Approximate values from a learned model for known or invented materials (not calculations):

ML-r²SCAN gives chromium cobalt phosphide (Cr3CoP4) (space group Pm) a longitudinal sound speed of 6.60 km/s.